ML estimates for materials that may not exist (not first-principles results)

Crystal; Space group; System; Method; Result
Ac2O2(O2); #12; -; ML-DFT-r2SCAN; isotropic average of the lattice thermal conductivity tensor at 300 K without isotopic disorder (phonon Boltzmann equation, r2SCAN meta-GGA) 8.2 W/m-K
Sr2CaO3; #15; temperature: 300; ML-DFT-r2SCAN; isotropic average of the lattice thermal conductivity tensor at 300 K without isotopic disorder (phonon Boltzmann equation, r2SCAN meta-GGA) 4.8 W/m-K
YScWO6; #163; absolute temperature 300 K; ML-DFT-r2SCAN; lattice thermal conductivity κ_pure of isotopically pure material 5.5 W/m-K
B2CS; #122; absolute temperature 300 K; ML-DFT-r2SCAN; lattice thermal conductivity κ_pure of isotopically pure material 166 W/m-K
Lu3PO7; #12; temperature: 300; ML-DFT-r2SCAN; isotropic average of the lattice thermal conductivity tensor at 300 K without isotopic disorder (phonon Boltzmann equation, r2SCAN meta-GGA) 3.5 W/m-K
Bi3Sb2AuS8; R-3m; -; ML-r2SCAN+rVV10; isotropic average of the lattice thermal conductivity tensor at 300 K without isotopic disorder (phonon Boltzmann equation, r2SCAN meta-GGA) 0.66 W/m-K
BiBa3S6; #29; absolute temperature 300 K; ML-DFT-r2SCAN; lattice thermal conductivity κ_pure of isotopically pure material 0.86 W/m-K
Ba3Mn2RuO9; C2/m; at 300 K; ML-DFT-r2SCAN; lattice thermal conductivity κ_pure of isotopically pure material 3.9 W/m-K
Rb2NaBiF6; #1; absolute temperature 300 K; ML-DFT-r2SCAN; lattice thermal conductivity κ_pure of isotopically pure material 0.70 W/m-K
C14H10BrNS; P-1; at 300 K; ML-DFT-r2SCAN; lattice thermal conductivity κ_pure of isotopically pure material 1.40 W/m-K
Ba4TiN4; P-1; at 300 K; ML-DFT-r2SCAN; lattice thermal conductivity κ_pure of isotopically pure material 1.01 W/m-K
Rb5In4I9; #123; -; ML-r2SCAN+rVV10; isotropic average of the lattice thermal conductivity tensor at 300 K without isotopic disorder (phonon Boltzmann equation, r2SCAN meta-GGA) 0.38 W/m-K
PbLuAuS3; #63; absolute temperature 300 K; ML-r2SCAN+rVV10; lattice thermal conductivity κ_pure of isotopically pure material 1.04 W/m-K
CsKAg2Te2; #164; absolute temperature 300 K; ML-DFT-r2SCAN; lattice thermal conductivity κ_pure of isotopically pure material 1.03 W/m-K
Ti3Ga7C7O19; P42/mbc; temperature: 300; ML-DFT-r2SCAN; isotropic average of the lattice thermal conductivity tensor at 300 K without isotopic disorder (phonon Boltzmann equation, r2SCAN meta-GGA) 3.20 W/m-K
Sr4Al2Ni2O9; P63cm; at 300 K; ML-r2SCAN+U; lattice thermal conductivity κ_pure of isotopically pure material 2.25 W/m-K